compound, symmetry, theory, remark, predicted band gap [eV]
PaTaCu3O8, C2221, ML-DFT-HSE06, -, 3.2
Li2Sr2HfSe5, C2/m, ML-DFT-HSE06, -, 1.5
Rb3VO2S2, "P4/mcc, No. 124", ML-DFT-HSE06, -, 3.2
RbNaCaBr4, "P21/m, No. 11", ML-DFT-HSE06, -, 5.4
RaIn2S4, "Cccm, No. 66", ML-DFT-HSE06, -, 3.4
Ba3LaP3, "C2221, No. 20", ML-DFT-HSE06, -, 1.3
BiTiS2, "P2/c, No. 13", ML-DFT-HSE06, -, 0.0
TlIn5GaO9F3, P1, ML-DFT-HSE06, -, 2.4
Ra5Ta4O15, "P-3m1, No. 164", ML-DD-r2SCANH with spin-orbit coupling, -, 5.4
CeFe11SClO20, Pca21, ML-DFT-HSE06, -, 1.6
Tl2Cu5Te8, "I-4m2, No. 119", ML-DFT-HSE06, -, 0.0
Sr3Ga2N4, "Pnna, No. 52", ML-DFT-HSE06, -, 2.7
Mg3HgS4, "I-42m, No. 121", ML-DFT-HSE06, -, 3.2
Cu2MgSiS4, "I-42m, No. 121", ML-HSE06+D3, -, 3.1
AlSeF, P213, ML-DD-RSH-CAM with spin-orbit coupling, -, 5.2
SmVO3, "C2/c, No. 15", ML-DFT-HSE06, 4f levels left out, 2.6